Estimated by a model fitted to DFT

I4/mmm TiAl3(001) on P42/mnm IrO2(110) was studied in ML-predicted r2SCAN+rVV10, where its work of interfacial separation equals 4.76 J/m².

Fm$\bar{3}$m Rh$_{2}$P(100) on top of R$\bar{3}$m Ba$_{2}$NF(10$\bar{1}$4) was studied in ML-predicted r2SCAN+rVV10 (remark: this method failed a lab check: work of separation), where its work of interfacial separation equals 2.51 J/m².

P6$_{3}$/mmc NiSb(10$\bar{1}$1) on top of Fm$\bar{3}$m Ir(110) was studied in ML-predicted r2SCAN+rVV10, where its work of interfacial separation equals 4.04 J/m².

Pm$\bar{3}$m SrTl(100) on top of Pm$\bar{3}$n Cr$_{3}$Si(100) was studied in ML-predicted r2SCAN+rVV10, where its work of interfacial separation equals 2.15 J/m².

Within ML-predicted r2SCAN+rVV10, P63/mmc Ta3AlC2(0001) on R-3m GaGeTe(0001) (remark: this method failed a lab check: work of separation) is found to have a work of interfacial separation of 1.26 J/m².

P4/mmm TiAlN$_{2}$(110) [rock salt (100)] on top of F$\bar{4}$3m GaN(110) was studied in ML-predicted r2SCAN+rVV10 (remark: this method failed a lab check: work of separation), where its work of interfacial separation equals 1.55 J/m².

Within ML-predicted r2SCAN+rVV10, P4$_{2}$/mnm SnO$_{2}$(100) on top of Pm$\bar{3}$m Ca$_{3}$BiN(100) is found to have a work of interfacial separation of 1.71 J/m².

P6/mmm BaAg5(0001) on Pca21 ZrO2(210) was studied in ML-predicted r2SCAN+rVV10 (remark: this method failed a lab check: work of separation), where its work of interfacial separation equals 1.4 J/m².